Output of a DFT surrogate for possibly hypothetical materials (not first-principles results)

Ba15Cu6Ag9P5 (Cmcm, orthorhombic) was studied in ML-DFT (r2SCAN), where its ε_2^inter(2 eV) equals 10.5.

Within ML-DFT (r2SCAN), ScCu (Pnma, orthorhombic) is found to have an ε_2^inter(2 eV) of 13.5.

Within ML-DFT (r2SCAN), VRuIrCo (Pmmm) is found to have an ε_2^inter(2 eV) of 50.9.

Within ML-DFT (r2SCAN), Zr5Zn4Ga (P4/mmm, tetragonal) is found to have an ε_2^inter(2 eV) of 25.5.

Sn2MgAu4In (R-3m, rhombohedral) was studied in ML-DFT (r2SCAN), where its ε_2^inter(2 eV) equals 20.7.

Within ML-DFT (r2SCAN), Y2Mg3In2 (C2/m, monoclinic) is found to have an ε_2^inter(2 eV) of 17.3.

Within ML-DFT (r2SCAN), SrMg3In2 (C2/m, monoclinic) is found to have an ε_2^inter(2 eV) of 23.9.

Within ML-DFT (r2SCAN), Sc3Rh2Zn4 (C2/m, monoclinic) is found to have an ε_2^inter(2 eV) of 16.3.

FeRh4Co2In (P4/mmm) was studied in ML-DFT (r2SCAN), where its ε_2^inter(2 eV) equals 30.3.

Within ML-DFT (r2SCAN), ZrNi4As12 (Im-3) is found to have an ε_2^inter(2 eV) of 25.7.

Sc4RuSb3 (Pnna, orthorhombic) was studied in ML-DFT (r2SCAN), where its ε_2^inter(2 eV) equals 16.3.

ScCoAl (Amm2) was studied in ML-DFT (r2SCAN), where its ε_2^inter(2 eV) equals 20.9.